Estimates, from a fitted model

# ML-estimated ε_0; ML-estimated formation enthalpy [eV/atom]; ML-estimated bulk modulus [GPa]; ML-estimated Young modulus [GPa]
Sr3Si2C2S2O8 is 7.8 -2.55 51 65
lanthanum gold vanadium oxide La0.99Au0.01VO4 is 13.2 -3.17 100 105
yttrium hafnium oxide Y0.1Hf0.9O1.943 is 23.7 -3.86 190 236
RbLaNaNbO5 is 17.0 -2.94 69 89
Te0.04Se0.96 is 12.8 0.02 15 26.6
SrSiV2O8 (space group #12) is 11.3 -2.79 77 117
Fe5VO8 is 18.6 -1.82 170 145
iron copper oxide Fe11CuO16 is 21.4 -1.63 190 172